Calculated results with some random noise added

crystal, space group, case, theory, remark, result
CaF2, Fm-3m, "mobile interstitial Cu carrying total charge +2, fluorite-type, unpaired electrons: 1", approximate HSE06, -, migration barrier (in all three dimensions) 1.92 eV
SiC, -, "Pt on interstitial sites, q = +2, 3C", approximate HSE06, -, hopping barrier for long-range diffusion (in all three dimensions) 2.18 eV
LaAlO3, R-3c, "interstitially diffusing Ti in charge state +2, rhombohedral", approximate r2SCAN, "At the highest saddle the closed shell isn't the lowest electronic state; If the spin changes on the way, to 2 unpaired electrons, the barrier in r2SCAN could be as low as 0.64 eV; If the spin changes on the way, to 2 unpaired electrons, the barrier in HSE06 could be as low as 0.59 eV", energy barrier for diffusion (excluding formation) (along [1 2 -1]) 1.73 eV
BN, F-43m, "interstitial Co diffusion, zinc-blende, charge 0, unpaired electrons: 1", approximate r2SCAN, -, diffusion barrier (in all three dimensions) 1.37 eV